# Values estimated by a neural network for materials that may not exist (not calculations)

amorphous Ge83Zr11Ni6 oxide by ML-r2SCAN+rVV10 (remark: a learned potential made the glass) → mass per unit volume 3.91 g cm⁻³
amorphous hafnium aluminum silicon zirconium oxide (Al/(Hf+Al+Si+Zr) = 0.2, Si/(Hf+Al+Si+Zr) = 0.18, Zr/(Hf+Al+Si+Zr) = 0.08) by ML-r2SCAN+rVV10 (remark: a learned potential made the glass) → mass per unit volume 6.81 g cm⁻³
amorphous indium niobium magnesium oxide (Nb/(In+Nb+Mg) = 0.33, Mg/(In+Nb+Mg) = 0.21) by ML-r2SCAN+rVV10 (remark: a learned potential made the glass) → mass per unit volume 5.57 g cm⁻³
a-ZrTiON (22.9 at.% Zr, 15.9 at.% Ti, 28.1 at.% O and 33 at.% N) by ML-r2SCAN+rVV10 (remark: a learned potential made the glass) → mass per unit volume 5.11 g cm⁻³
amorphous La34Zr25Al21Hf20 oxide by ML-r2SCAN+rVV10 (remark: a learned potential made the glass) → mass per unit volume 6.18 g cm⁻³
amorphous Ga15S53Se32 by ML-r2SCAN+rVV10 (remark: a learned potential made the glass) → mass per unit volume 3.22 g cm⁻³
amorphous Ge22Te40S38 by ML-r2SCAN+rVV10 (remark: a learned potential made the glass) → mass per unit volume 4.18 g cm⁻³
a-Se-As-Ge (30 at.% As and 7 at.% Ge, balance Se) by ML-r2SCAN+rVV10 (remark: a learned potential made the glass) → mass per unit volume 4.33 g cm⁻³
a-Te-Ge-S-As (37 at.% Ge, 11 at.% S and 9 at.% As, balance Te) by ML-r2SCAN+rVV10 (remark: a learned potential made the glass) → mass per unit volume 5.03 g cm⁻³
amorphous bismuth lanthanum hafnium oxide (La/(Bi+La+Hf) = 0.27, Hf/(Bi+La+Hf) = 0.19) by ML-r2SCAN+rVV10 (remark: a learned potential made the glass) → mass per unit volume 7.90 g cm⁻³
a-Se-Te-Ni (46 at.% Te and 5 at.% Ni, balance Se) by ML-r2SCAN+rVV10 (remark: a learned potential made the glass) → mass per unit volume 5.15 g cm⁻³
a-Mg-As-Si (31 at.% As and 25 at.% Si, balance Mg) by ML-r2SCAN+rVV10 (remark: a learned potential made the glass) → mass per unit volume 3.18 g cm⁻³
amorphous Sn49Ge37Y14 oxide by ML-r2SCAN+rVV10 (remark: a learned potential made the glass) → mass per unit volume 5.63 g cm⁻³
amorphous silicon lanthanum zirconium titanium oxide (La/(Si+La+Zr+Ti) = 0.33, Zr/(Si+La+Zr+Ti) = 0.1, Ti/(Si+La+Zr+Ti) = 0.1) by ML-r2SCAN+rVV10 (remark: a learned potential made the glass) → mass per unit volume 4.32 g cm⁻³
a-Te-Ge-Se (13 at.% Ge and 11 at.% Se, balance Te) by ML-r2SCAN+rVV10 (remark: a learned potential made the glass) → mass per unit volume 5.40 g cm⁻³
amorphous tantalum aluminum yttrium oxide (Al/(Ta+Al+Y) = 0.19, Y/(Ta+Al+Y) = 0.07) by ML-r2SCAN+rVV10 (remark: a learned potential made the glass) → mass per unit volume 6.86 g cm⁻³